Output of a DFT surrogate for known or invented materials:

| Formula | Symmetry | System | Theory | Remark | Result |
|---|---|---|---|---|---|
| Sr3SiO5(102) surface | #140 | from the bulk band edges | ML-HSE06 | - | ionization potential 4.78 eV |
| V2GaC(0001) on top of MgSiN2(010) | - | - | ML-r2SCAN+rVV10 with HSE06 band edges | this method failed a lab check | electron barrier 2.43 eV |
| La5V12Al14 | P-4m2 | - | ML-r²SCAN | - | predicted band gap 0.00 eV |
| CdAlAsSe | #160 | aluminum vacancy (VAl) | ML-HSE06 | further charges may be stable | transition level above valence band (0/-1) 0.95 eV |
| InN(100) surface | #225 | from the bulk band edges | ML-r²SCAN | - | ionization potential 4.60 eV |
| TiAl(101)–AlN(10−10) interface | - | - | ML-r2SCAN+rVV10 with HSE06 band edges | - | electron barrier 2.65 eV |
| Sc4Fe13C4 | Cmmm | - | ML-r²SCAN | - | shear modulus 76 GPa |
| I-42m Zr3GeO8(101) on R-3m RbLaS2(0001) | - | - | ML-r2SCAN+rVV10 with HSE06 band edges | - | valence offset (film less substrate) -2.64 eV |
| Hf2CoGe(010) surface | #38 | - | ML-r²SCAN | - | surface energy 1.87 J/m² |
| glassy silicon yttrium aluminum oxynitride (Si0.7Y0.25Al0.05O0.925N0.617) | - | - | ML-HSE06 | a learned potential made the glass | predicted gap with tail states 4.46 eV |
| TiPt(001) surface | #59 | - | ML-r²SCAN | - | surface energy 1.80 J/m² |
| Ti2MoZn(110) surface | #225 | - | ML-r²SCAN | - | adsorption energy of F by r2SCAN -2.42 eV |